Surrogate-model predictions

The W_Hf-O_i complex in o-HfO2 (space group Pca21) was studied in ML-estimated HSE06 (remark: shallow levels aren't counted), where its ε(-6/-8) referenced to the valence band edge equals 5.83 eV.